{"compound": "Sn3Cr on amorphous HfO2", "method": "ML-r2SCAN meta-GGA", "remark": "a learned potential made the glass", "ideal work of separation with unrelaxed surfaces [J/m^2]": 0.57}
{"compound": "tetragonal Sr4Mg6O12S", "space_group": "I41md", "method": "ML-r2SCAN meta-GGA", "static dielectric constant ε0": 16.4}
{"compound": "amorphous 49.5Nb2O5·41Y2O3·9.5SiO2", "method": "ML-r2SCAN meta-GGA", "remark": "a learned potential made the glass", "static relative permittivity εr": 20.5}
{"compound": "NdSe", "space_group": "Fm-3m", "method": "ML-r2SCAN+rVV10", "modulus of elasticity in shear [GPa]": 34.8}
{"compound": "monoclinic SrCaNiH6O6", "space_group": "P21/c", "system": "(10-1) facet, from the bulk band edges", "method": "ML-HSE06 hybrid DFT", "ionization potential [eV]": 5.74}
{"compound": "tetragonal ordered Hg0.25Cd0.25Zn0.5S", "space_group": "I-42m", "system": "(001) facet, from the bulk band edges", "method": "ML-HSE06 hybrid DFT", "ionization potential [eV]": 6.20}
{"compound": "amorphous Zn60Sr40 oxide", "method": "ML-r2SCAN meta-GGA", "remark": "a learned potential made the glass", "estimated bandgap with tail states [eV]": 2.69}
{"compound": "Sr(001)/fluorite-structured CeO2(111) stack", "method": "ML-r2SCAN+rVV10", "remark": "this method failed a lab check", "work of separation [J/m^2]": 1.62}
{"compound": "trigonal Hf2Co5Pt2", "space_group": "P3m1", "method": "ML-r2SCAN meta-GGA", "modulus of elasticity in shear [GPa]": 69}
{"compound": "Co7Pt", "space_group": "Fm-3m", "system": "(100) surface", "method": "ML-r2SCAN meta-GGA", "surface energy [J/m^2]": 2.41}
{"compound": "monoclinic Mg3Be3Si2Sn4As12", "space_group": "P2", "system": "at 300 K", "method": "ML-r2SCAN meta-GGA", "lattice thermal conductivity κ_pure of isotopically pure material [W/m-K]": 13.4}
{"compound": "tetragonal La2O2S", "space_group": "I4/mmm", "method": "ML-HSE06 hybrid DFT", "ε∞": 4.83}